Surrogate-model predictions

At the ML-predicted r²SCAN+rVV10 level, MgB2 (10-10) deposited on CaCrO4 (100) (remark: this method failed a lab check: work of separation) shows a separation work of 2.34 J/m^2. According to ML-predicted r²SCAN+rVV10, HfRu (110) deposited on CuMnAs (100) has a separation work of 3.26 J/m^2. At the ML-predicted r²SCAN+rVV10 level, Nb2Se (001) deposited on Al (110) shows a separation work of 1.08 J/m^2. According to ML-predicted r²SCAN+rVV10, LaB6 (111) deposited on WN (10-12) has a separation work of 2.95 J/m^2. According to ML-predicted r²SCAN+rVV10, Cu2O (110) deposited on AgLaOS (102) has a separation work of 1.6 J/m^2. At the ML-predicted r²SCAN+rVV10 level, a TiAl (101) coating on HfN (001) (remark: this method has passed no lab check, and failed one on pairs that react) shows an ideal work of separation (W_sep) of 2.56 J/m^2. At the ML-predicted r²SCAN+rVV10 level, P4/nmm ZrSiS(001) on Cmcm Fe3Al2Si4(001) shows a separation work of 1.61 J/m^2. According to ML-predicted r²SCAN+rVV10, Pd13Te3 (100) deposited on NaCl (100) (remark: this method failed a lab check: work of separation) has a separation work of 0.52 J/m^2. According to ML-predicted r²SCAN+rVV10, BaMg2Sb2 (0001) deposited on BeTe (111)B has a separation work of 0.91 J/m^2. At the ML-predicted r²SCAN+rVV10 level, P63/mmc Ti2InN(0001) on P-3m1 PdTe2(0001) shows a separation work of 3.06 J/m^2. According to ML-predicted r²SCAN+rVV10, Y3Ge4 (001) deposited on CaMoO4 (001) (remark: this method failed a lab check: work of separation) has a separation work of 1.15 J/m^2. At the ML-predicted r²SCAN+rVV10 level, P63/mmc V2GaC(10-10) on P42/mnm MgF2(110) (remark: this method failed a lab check: work of separation) shows a separation work of 0.79 J/m^2. According to ML-predicted r²SCAN+rVV10, Ag3Sn (001) deposited on ZnSnSb2 (110) (remark: this method failed a lab check: work of separation) has a separation work of 0.92 J/m^2. According to ML-predicted r²SCAN+rVV10, MgGeAs2 (100) deposited on tetragonal BaTiO3 (100) has a separation work of 1.43 J/m^2. At the ML-predicted r²SCAN+rVV10 level, Nb3Pt (110) deposited on LiZnP (110) (remark: this method failed a lab check: work of separation) shows a separation work of 2.6 J/m^2. According to ML-predicted r²SCAN+rVV10, ZrRu (110) deposited on TmOI (001) (remark: this method failed a lab check: work of separation) has a separation work of 0.97 J/m^2. At the ML-predicted r²SCAN+rVV10 level, LaPb3 (111) deposited on CaI2 (0001) (remark: this method failed a lab check: work of separation) shows a separation work of 0.2 J/m^2. According to ML-predicted r²SCAN+rVV10, NbGa3 (112) deposited on PrOI (001) (remark: this method failed a lab check: work of separation) has a separation work of 0.31 J/m^2. At the ML-predicted r²SCAN+rVV10 level, a Hf (0001) coating on β-gallia-type Ga2O3 (010) (remark: this method failed a lab check: a work of adhesion's change between two substrates) shows an ideal work of separation (W_sep) of 4.26 J/m^2. At the ML-predicted r²SCAN+rVV10 level, Nb5N6 (10-12) deposited on Cu3Sn (100) shows a separation work of 1.81 J/m^2. According to ML-predicted r²SCAN+rVV10, ZrH2 (101) deposited on AuSn4 (010) has a separation work of 1.37 J/m^2. According to ML-predicted r²SCAN+rVV10, NbAu2 (11-20) deposited on Ni3Sn4 (20-1) has a separation work of 2.78 J/m^2. According to ML-predicted r²SCAN+rVV10, NbIr (101) deposited on TiRu (111) has a separation work of 4.38 J/m^2. According to ML-predicted r²SCAN+rVV10, Cr(110) on YB2(10−11) (aluminium diboride structure) (remark: this method has passed no lab check, and failed one on pairs that react) has an ideal work of separation (W_sep) of 3.81 J/m^2.